README: all listed values are machine-learned estimates of what the stated method would give and should not be cited as calculations or measurements. Some random noise has been added.

The ML-estimated HSE06 prediction for the defect binding energy (pair and separate parts all uncharged, positive means bound) of the Br-on-Se substitution as a nearest neighbour of Pt on the W sublattice in monolayer WSe2 is 2.3 eV.
Method: ML-estimated HSE06; property: binding energy (separated minus paired, all defects neutral); structure: the first-neighbour pair formed by a single Br atom replacing F and the F monovacancy in fluorite CaF2; value: 0.5 eV.
Our ML-estimated HSE06 estimate of the defect-defect binding energy for SiO2 containing an extra O atom between lattice sites and the Ag interstitial as nearest neighbours (remark: all defects neutral) is 3.4 eV.
The ML-estimated HSE06 binding energy (cost of moving the two defects far apart, all species neutral) for one C atom in an interstitial position next to Mg on the B sublattice in bulk hexagonal BN is 3.5 eV.
As for Li at an interstitial site directly beside a single Pd atom replacing Si in α-quartz SiO2, the neutral complex binding energy with ML-estimated HSE06 comes out at 6.5 eV.
[ML-estimated HSE06] The binding energy (energy released when two neutral defects form a neutral pair) for one Br atom in place of a host O atom and an extra Ag atom between lattice sites side by side in SnO2 is -0.02 eV.
Result for Hf on the Ge sublattice in the first coordination shell of Zr occupying one Ge site in quartz-type GeO2, ML-estimated HSE06 level, neutral-state binding energy: 0.6 eV.
System: a defect pair in wurtzite ZnO with Ti at a site normally held by Zn next to the Mn_i defect; functional: ML-estimated HSE06; binding energy (separated minus paired, all defects neutral): 0.4 eV.
In the case of a pair of adjacent defects in monolayer MoSe2 comprising one O atom in place of a host Se atom and an adsorbed S atom, the defect binding energy (pair and separate parts all uncharged, positive means bound) from ML-estimated HSE06 is 0.0 eV.
Within ML-estimated HSE06, the binding energy (cost of moving the two defects far apart, all species neutral) for the 1NN complex of the Ag_i defect with a single Cu atom replacing Ga in zinc-blende GaSb comes to 1.2 eV.
For Sc at a site normally held by Zn immediately neighbouring P substituting for Te in zinc-blende ZnTe, the ML-estimated HSE06 binding energy (drop in energy from two distant neutral defects to one neutral pair) is about 2.2 eV.
Using ML-estimated HSE06, we find that the pair binding strength (energy by which the neutral pair lies below its separate neutral constituents) for Br occupying one O site next to an empty Sn lattice site in rutile SnO2 is 6.65 eV.
With ML-estimated HSE06, the binding energy (neutral pair relative to its separate neutral parts, positive if bound) for the nearest-neighbour pair of an interstitial N atom and substitutional N on the O site in litharge-type SnO is about 0.2 eV.
In the case of a single C atom replacing Si next to one Sc atom in place of a host N atom in Si2N2O (Cmc21), the defect-pair binding energy (all species neutral, positive for attraction) from ML-estimated HSE06 is 3.3 eV.
Going by ML-estimated HSE06, the pair binding energy (neutral charge states, negative if unbound) for zinc-blende InP containing one vanadium atom in place of a host In atom and the Sb-on-In substitution as nearest neighbours should be 0.71 eV.
Question: For the nearest-neighbour configuration of an interstitial N atom and substitutional Ni on the Cu site in Cu2O (Pn-3m), what is the binding energy (energy released when two neutral defects form a neutral pair) in ML-estimated HSE06? Answer: about 2.1 eV.
